# Output of a DFT surrogate for materials that may not exist (not calculations)

With ML-DFT-r2SCAN, we obtain for RbAt (Pm-3m) a CBM effective mass of 0.240 m0.
Calculations on CdZn₃Se₄ (Pmn2₁) with ML-r2SCAN+rVV10 yield a CBM effective mass of 0.129 m0.
Calculations on double perovskite La₂MgPtO₆ with ML-DFT-r2SCAN yield a CBM effective mass of 1.64 m0.
With ML-r2SCAN+rVV10, we obtain for RbCa₂InHgCl₈ (I4̄) a CBM effective mass of 1.85 m0.
Calculations on K₂LiHgCl₅ (Cmc2₁) with ML-r2SCAN+rVV10 yield a CBM effective mass of 0.66 m0.
With ML-r2SCAN+rVV10, we obtain for Ba₂Mg₄Te₂Se₃S (P3̄) a CBM effective mass of 0.47 m0.
With ML-HSE06 with spin-orbit coupling where it matters, we obtain for ZnAlAsS (R3m) (carriers: electrons) a CBM effective mass of 0.228 m0.
With ML-r2SCAN+rVV10, we obtain for Si₁₁H₁₄RaCrF₄ (Cc) a CBM effective mass of 3.3 m0.
Calculations on GdAgMo2O8 (P-3m1) with ML-DFT-r2SCAN yield a CBM effective mass of 1.93 m0.
Calculations on MgMnCl₄ (C2/m) with ML-r2SCAN+U+rVV10 yield a CBM effective mass of 2.28 m0.
With ML-r2SCAN+rVV10, we obtain for CuAg₂P₁₂S₉I₃ (P2₁/c) a CBM effective mass of 3.0 m0.
With ML-r2SCAN+rVV10, we obtain for AuInSe₂ (P4̄2₁m) a CBM effective mass of 0.42 m0.
With ML-r2SCAN+rVV10, we obtain for TlCuI3 (Pna21) a CBM effective mass of 2.59 m0.
With ML-HSE06 with spin-orbit coupling where it matters, over all directions, we obtain for RbNaCoMnSe3 (C2/m) (carriers: both) a CBM effective mass of 4.4 m0.
With ML-DFT-r2SCAN, we obtain for CaAg₂RuF₈ (P2/m) a CBM effective mass of 26.6 m0.
With ML-r2SCAN+rVV10, we obtain for SrGa₂Se₂S₂ (Cccm) a CBM effective mass of 0.41 m0.
With ML-DFT-r2SCAN, we obtain for CaCu₂O₃ (Cmmm) a CBM effective mass of 2.54 m0.
Calculations on NaLaGa₃BiO₈ (P1) with ML-r2SCAN+rVV10 yield a CBM effective mass of 0.98 m0.
Calculations on PbAlO(BO₃) (Pbcn) with ML-DFT-r2SCAN yield a CBM effective mass of 0.78 m0.
Calculations on LiZnBO₃ (P1̄) with ML-DFT-r2SCAN yield a CBM effective mass of 0.53 m0.
With ML-DFT-r2SCAN, we obtain for ZnPbO₃ (C2/c) a CBM effective mass of 0.190 m0.
Calculations on AgBi2SbS6 (R3) with ML-r2SCAN+rVV10 yield a CBM effective mass of 0.97 m0.
Calculations on Ag₂HgSiSe₃S (P2₁) with ML-r2SCAN+rVV10 yield a CBM effective mass of 0.170 m0.
With ML-r2SCAN+rVV10, we obtain for Sr6Al3Bi4AsS18 (Cmc21) a CBM effective mass of 1.33 m0.
Calculations on Li11AgZr4Nb4Te8O48 (P1) with ML-DFT-r2SCAN yield a CBM effective mass of 0.93 m0.
With ML-HSE06 with spin-orbit coupling where it matters, over all directions, we obtain for LuYN₂ (R3̄m) a CBM effective mass of 0.218 m0.
Calculations on BaYAlS4 (P21/m) with ML-DFT-r2SCAN yield a CBM effective mass of 0.67 m0.
Calculations on Sr₄PrO(AlO₃)₃ (Cm) with ML-DFT-r2SCAN yield a CBM effective mass of 0.52 m0.
With ML-DFT-r2SCAN, we obtain for Rb₂PaTaO₆ (Fm3̄m) a CBM effective mass of 9.2 m0.
With ML-r2SCAN+rVV10, we obtain for MnSi₂H₄N₂Cl₄F₆ (Pm) a CBM effective mass of 6.0 m0.
Calculations on MnNbTe (F4̄3m) with ML-r2SCAN+rVV10 yield a CBM effective mass of 0.34 m0.
With ML-DFT-r2SCAN, we obtain for Rb₂KEuF₆ (P2₁/c) a CBM effective mass of 48 m0.